# Neural-network predictions for possibly hypothetical materials (not calculations)

Compound & Symmetry & Case & Theory & Remark & E_f(q = +2, E_F = E_VBM) [eV] \\
\hline
BeZn₃S₄ & I4̄2m & antisite S on the Zn sublattice (S_{Zn}), in the growth that favours it most & ML-r2SCAN+rVV10 with HSE06 band edges & further charges may be stable & 1.38 \\
SrBiCuS3 & Pnma & S vacancy, in the growth that favours it most & ML-r2SCAN+rVV10 with HSE06 band edges & further charges may be stable & 0.22 \\
AlLu₃S₆ & I4̄m2 & S interstitial (Sᵢ), in the growth that favours it most & ML-r2SCAN+rVV10 with HSE06 band edges & further charges may be stable & 0.09 \\
GaNdBaO₄ & P2₁2₁2₁ & Nb substituting for Ga (Nb_{Ga}), in the growth that favours it most & ML-r2SCAN with HSE06 band edges & further charges may be stable & -5.15 \\
Sb₃Rh₃SeS₂ & P2₁/c & S vacancy (V_{S}), in the growth that favours it most & ML-r2SCAN with HSE06 band edges & further charges may be stable & 1.54 \\
C₁₆H₂₀Cl₂NiO₁₀ & C2/c & Ti substituting for Cl (Ti_{Cl}), in the growth that favours it most & ML-r2SCAN with HSE06 band edges & further charges may be stable & 1.35 \\
Zn₂SSe & P3m1 & antisite S on the Zn sublattice (S_{Zn}), in the growth that favours it most & ML-r2SCAN+rVV10 with HSE06 band edges & further charges may be stable & 2.00 \\
Ag₃Cu₃Nb₂Te₄Se₄ & C2 & Nb interstitial (Nbᵢ), in the growth that favours it most & ML-r2SCAN+rVV10 with HSE06 band edges & further charges may be stable & 2.36 \\
NbGaBa₂O₆ & Fm3̄m & vanadium substituting for Nb, in the growth that favours it most & ML-r2SCAN with HSE06 band edges & further charges may be stable & -0.35 \\
Cd₄TeSe₃ & Pmm2 & antisite Se on the Cd sublattice (Se_{Cd}), in the growth that favours it most & ML-r2SCAN+rVV10 with HSE06 band edges & further charges may be stable & 1.78 \\
SnO2 & Pca21 & Cr on Sn's site, in the growth that favours it most & ML-r2SCAN with HSE06 band edges & further charges may be stable & -1.76 \\
MgCd2S3 & Imm2 & S vacancy, in the growth that favours it most & ML-r2SCAN with HSE06 band edges & further charges may be stable & -1.22 \\
Al₂O₃ & R3̄c & C substituting for O (C_{O}), in the growth that favours it most & ML-r2SCAN with HSE06 band edges & further charges may be stable & -0.77 \\
CaO & Fm3̄m & S substituting for O (S_{O}), in the growth that favours it most & ML-r2SCAN with HSE06 band edges & further charges may be stable & 1.60 \\
AlLiS₂ & Pna2₁ & antisite S on the Al sublattice (S_{Al}), in the growth that favours it most & ML-r2SCAN+rVV10 with HSE06 band edges & further charges may be stable & 0.51 \\
MgSe & P6₃mc & Se vacancy (V_{Se}), in the growth that favours it most & ML-r2SCAN with HSE06 band edges & further charges may be stable & -2.27 \\
NbGaO₄ & C2/m & Si substituting for Nb (Si_{Nb}), in the growth that favours it most & ML-r2SCAN with HSE06 band edges & further charges may be stable & -0.02 \\
Be2SnSe4 & I-4 & Ga on Sn's site, in the growth that favours it most & ML-r2SCAN+rVV10 with HSE06 band edges & further charges may be stable & 1.41 \\
MgTe & P63/mmc & N on Te's site, in the growth that favours it most & ML-r2SCAN+rVV10 with HSE06 band edges & further charges may be stable & 2.57 \\
VPtAl & F-43m & Pt vacancy, in the growth that favours it most & ML-r2SCAN+rVV10 with HSE06 band edges & further charges may be stable & 2.23 \\
BaMgSn2Se6 & P21/c & N on Se's site, in the growth that favours it most & ML-r2SCAN+rVV10 with HSE06 band edges & further charges may be stable & 2.81 \\
ZnBeSe₂ & R3m & antisite Se on the Be sublattice (Se_{Be}), in the growth that favours it most & ML-r2SCAN+rVV10 with HSE06 band edges & further charges may be stable & 1.30 \\
SrBa₅O₆ & C2/m & vanadium substituting for Sr, in the growth that favours it most & ML-r2SCAN with HSE06 band edges & further charges may be stable & -3.59 \\
BiNb₅Y₂P₆O₃₂ & P31m & Y interstitial (Yᵢ), in the growth that favours it most & ML-r2SCAN with HSE06 band edges & further charges may be stable & -2.34 \\